* BaCaN (space group P3m1): ML-DFT-PBEsol phonon-limited resistivity at 300 K 29.6 μΩ cm
* Al₆In₂Ga₄Fe₁₅Ge₅ (space group R3m): ML-DFT-PBEsol phonon-limited resistivity at 300 K 107 μΩ cm
* Ru₂RhGe₃ (space group P2₁2₁2₁): ML-PBEsol with spin–orbit coupling phonon-limited resistivity at 300 K 106 μΩ cm
* CaAlAgGe₂AsAu (space group P4/mmm): ML-DFT-r2SCAN phonon-limited resistivity at 300 K 31.4 μΩ cm
* Lu₂IrAg (space group Fm3̄m): ML-DFT-r2SCAN phonon-limited resistivity at 300 K 12.0 μΩ cm
* Ac₆Te₂S (space group C2/m): ML-PBEsol with spin–orbit coupling phonon-limited resistivity at 300 K 82 μΩ cm
* Li3Fe6SiB2 (space group Fm-3): ML-DFT-PBEsol phonon-limited resistivity at 300 K 76 μΩ cm
* Zr₃Ge (space group Pm3̄n): ML-DFT-r2SCAN phonon-limited resistivity at 300 K 84 μΩ cm
* TeSi2 (space group I4/mmm): ML-DFT-r2SCAN phonon-limited resistivity at 300 K 27.2 μΩ cm
* Sc5TiIn7Ru (space group Pmm2): ML-DFT-r2SCAN phonon-limited resistivity at 300 K 58 μΩ cm
* YAlMo₅N₁₀ (space group P4/nmm): ML-DFT-r2SCAN phonon-limited resistivity at 300 K 84 μΩ cm
* Y₃VIn₆Si₂Pd₂₄ (space group Immm): ML-DFT-PBEsol phonon-limited resistivity at 300 K 33.7 μΩ cm
* MgTiRh (space group P4/nmm): ML-DFT-PBEsol phonon-limited resistivity at 300 K 26.1 μΩ cm
* HgMnSb₂ (space group P4/nmm): ML-DFT-PBEsol phonon-limited resistivity at 300 K 46.4 μΩ cm
* SnCu₂Ge (space group Pnma): ML-DFT-r2SCAN phonon-limited resistivity at 300 K 19.8 μΩ cm
* La₂Ag₃Al (space group P4/nmm): ML-DFT-r2SCAN phonon-limited resistivity at 300 K 63 μΩ cm
* FeCu2Ge2Au5 (space group Imma): ML-DFT-r2SCAN phonon-limited resistivity at 300 K 36.8 μΩ cm
* AuGeN (space group P2₁/m): ML-DFT-r2SCAN phonon-limited resistivity at 300 K 23.3 μΩ cm
* Ca₃La₂Ga₂Sn₂Ge₆ (space group P4/mmm): ML-DFT-r2SCAN phonon-limited resistivity at 300 K 56 μΩ cm
* Zn₄Cr₅Si₅ (space group I4/mmm): ML-DFT-r2SCAN phonon-limited resistivity at 300 K 47 μΩ cm
* CaRuZn4Al4Ge4 (space group P3m1): ML-DFT-r2SCAN phonon-limited resistivity at 300 K 38.2 μΩ cm
* NaPt3B (space group P6/mmm): ML-DFT-r2SCAN phonon-limited resistivity at 300 K 7.8 μΩ cm
* Tm6SnTe3Pb2 (space group P31m): ML-DFT-r2SCAN phonon-limited resistivity at 300 K 36.1 μΩ cm
* Y₄InS₂ (space group I4̄): ML-DFT-r2SCAN phonon-limited resistivity at 300 K 140 μΩ cm
* YCuSn (space group P6̄2m): ML-DFT-r2SCAN phonon-limited resistivity at 300 K 33.2 μΩ cm
* Sr₇AlCuPd₅ (space group R3̄m): ML-DFT-r2SCAN phonon-limited resistivity at 300 K 32.6 μΩ cm
* Co₆Ga₂B (space group P6̄2m): ML-DFT-PBEsol phonon-limited resistivity at 300 K 31.8 μΩ cm
* BiPtTe (space group P2₁3): ML-PBEsol with spin–orbit coupling phonon-limited resistivity at 300 K 36.6 μΩ cm
* Mg₂AlPPd₇ (space group Pm3̄m): ML-DFT-r2SCAN phonon-limited resistivity at 300 K 18.6 μΩ cm
* La2YV2Cr2 (space group P-6m2): ML-DFT-r2SCAN phonon-limited resistivity at 300 K 128 μΩ cm
* CrRu3 (space group P-6m2): ML-DFT-r2SCAN phonon-limited resistivity at 300 K 19.0 μΩ cm
* Ni5SbS2 (space group I4/mmm): ML-DFT-r2SCAN phonon-limited resistivity at 300 K 39.2 μΩ cm